Surrogate-model predictions

a film of CsCl-type TbZn(100) on C15 ZrW2(100) was studied in surrogate r²SCAN+rVV10, where its work of separation (WoS) equals 3.89 J/m². P6/mmm BaAg5(11-21) on Pm-3m HoHg(100) was studied in surrogate r²SCAN+rVV10, where its work of separation (WoS) equals 2.19 J/m². R-3c Zr3O(11-23) on I-42m Cu2CdSnTe4(001) was studied in surrogate r²SCAN+rVV10 (remark: this method failed a lab check: work of separation), where its work of separation (WoS) equals 2.39 J/m². Within surrogate r²SCAN+rVV10, a film of fcc Au(100) on tetragonal Sn(100) is found to have a work of separation (WoS) of 1.87 J/m². a film of trigonal NiTe2(0001) on scheelite CaWO4(112) was studied in surrogate r²SCAN+rVV10 (remark: this method failed a lab check: work of separation), where its work of separation (WoS) equals 0.31 J/m². a film of tetragonal TiAl(110) on CaCu5-type YCo5(11-21) was studied in surrogate r²SCAN+rVV10, where its work of separation (WoS) equals 4.03 J/m². Within surrogate r²SCAN+rVV10, a film of cubic HfB12(110) on L12 ThRh3(110) is found to have a work of separation (WoS) of 5.72 J/m². Within surrogate r²SCAN+rVV10, a film of cubic Ir(111) on hexagonal Mg(10-11) is found to have a work of separation (WoS) of 3.68 J/m². Pm-3n V3Ge(110) on P213 ZrOS(110) was studied in surrogate r²SCAN+rVV10 (remark: this method failed a lab check: work of separation), where its work of separation (WoS) equals 2.68 J/m². Within surrogate r²SCAN+rVV10, a film of bcc Cs(110) on rock-salt TbTe(100) is found to have a work of separation (WoS) of 0.48 J/m². R-3 TiNb3O6(10-11) on R-3m CuInO2(11-20) was studied in surrogate r²SCAN+rVV10, where its work of separation (WoS) equals 1.3 J/m². a film of bcc Na(110) on bcc K(111) was studied in surrogate r²SCAN+rVV10, where its work of separation (WoS) equals 0.29 J/m². Within surrogate r²SCAN+rVV10, a film of trigonal Ta2C(01-11) on orthorhombic LaFeO3(100) (remark: this method failed a lab check: work of separation) is found to have a work of separation (WoS) of 2.64 J/m². R-3c Zr3O(10-11) on P63/m Nb3Te4(10-10) was studied in surrogate r²SCAN+rVV10, where its work of separation (WoS) equals 1.83 J/m². Within surrogate r²SCAN+rVV10, a film of cubic ScPd3(111) on trigonal MgO2H2(0001) (remark: this method failed a lab check: work of separation) is found to have a work of separation (WoS) of 0.97 J/m². Within surrogate r²SCAN+rVV10, a film of L10 NbIr(101) on tetragonal PaAs2(001) is found to have a work of separation (WoS) of 2.81 J/m². a film of orthorhombic Sc2Te3(001) on cubic RbF(100) was studied in surrogate r²SCAN+rVV10, where its work of separation (WoS) equals 0.64 J/m². Fm-3m SrSe(100) on Cmcm CaPtO3(011) was studied in surrogate r²SCAN+rVV10, where its work of separation (WoS) equals 1.15 J/m². a film of tetragonal CuInSe2(101) on trigonal MgI2(0001) was studied in surrogate r²SCAN+rVV10, where its work of separation (WoS) equals 0.16 J/m². Within surrogate r²SCAN+rVV10, a film of B2 HoRh(100) on tetragonal ScVO4(101) (remark: this method failed a lab check: work of separation) is found to have a work of separation (WoS) of 2.26 J/m². Within surrogate r²SCAN+rVV10, a film of tetragonal Mn2Au(103) on tetragonal PdHg(101) is found to have a work of separation (WoS) of 2.31 J/m². Within surrogate r²SCAN+rVV10, P42/mnm MoO2(101) on Pnma Nb2C(100) is found to have a work of separation (WoS) of 3.75 J/m². Within surrogate r²SCAN+rVV10, a film of vacancy-ordered double perovskite Cs2ZrCl6(111) on hexagonal CdSe(10-10) is found to have a work of separation (WoS) of 0.22 J/m². Cmc21 WP2(010) on P4/mmm Ca3BN3(110) was studied in surrogate r²SCAN+rVV10 (remark: this method failed a lab check: work of separation), where its work of separation (WoS) equals 1.32 J/m². a film of tetragonal CuGaSe2(110) on cubic ZnS(110) was studied in surrogate r²SCAN+rVV10, where its work of separation (WoS) equals 1.18 J/m². a film of tetragonal CoPt(100) on cubic ScAl3(110) was studied in surrogate r²SCAN+rVV10, where its work of separation (WoS) equals 4.01 J/m². Within surrogate r²SCAN+rVV10, a film of tetragonal MoO2(101) on orthorhombic AlInN2(010) [wurtzite (10-10)] (remark: this method failed a lab check: work of separation) is found to have a work of separation (WoS) of 1.43 J/m². Within surrogate r²SCAN+rVV10, Pnma Sb2S3(100) on Pm-3m Sr3BiN(100) is found to have a work of separation (WoS) of 1.04 J/m². a film of cubic Ir(100) on B2 ErMg(111) was studied in surrogate r²SCAN+rVV10, where its work of separation (WoS) equals 4.69 J/m². Pm-3m VIr3(110) on Pm-3m SrMg(100) was studied in surrogate r²SCAN+rVV10, where its work of separation (WoS) equals 3.63 J/m². a film of hexagonal NdGa2(0001) on fcc Pd(100) was studied in surrogate r²SCAN+rVV10, where its work of separation (WoS) equals 4.1 J/m². a film of rock-salt HoS(100) on cubic ScPt3(110) was studied in surrogate r²SCAN+rVV10, where its work of separation (WoS) equals 2.93 J/m².